formula; method; remark; W_sep [J/m²]
ScSb(100)/MoSe2(0001); ML-r2SCAN+rVV10; this method failed a lab check; 0.35
ZnO(0001)A/Lu2O3(110); ML-r2SCAN+rVV10; this method failed a lab check; 2.17
Fm-3m CaS(100) on Fddd Sc2S3(001); ML-r2SCAN+rVV10; this method failed a lab check; 0.85
R-3m Ba3As2O8(0001) on R-3m Sb(0001); ML-r2SCAN+rVV10; this method failed a lab check; 0.29
ZrC(100)/cubic ZnS(110); ML-r2SCAN+rVV10; this method failed a lab check; 0.77
CaCO3(0001)/Si(100), coincidence cell 3; ML-r2SCAN+rVV10; this method failed a lab check; 0.81
P42/nmc HfO2(001) on P-6m2 InSe(0001); ML-r2SCAN+rVV10; this method failed a lab check; 0.27
TaC(100)/ferroelectric orthorhombic HfO2(110); ML-r2SCAN+rVV10; this method failed a lab check; 1.73
Sn(100)/BeS(110); ML-r2SCAN+rVV10; this method failed a lab check; 0.31
NdPdBi(110)/MgGeAs2(110); ML-r2SCAN+rVV10; this method failed a lab check; 1.30
BaSi2O5(100)/SiO2(110) [I-42d]; ML-r2SCAN+rVV10; this method failed a lab check; 1.41
Pt(100)/RbMnF3(100); ML-r2SCAN+rVV10; this method failed a lab check; 1.02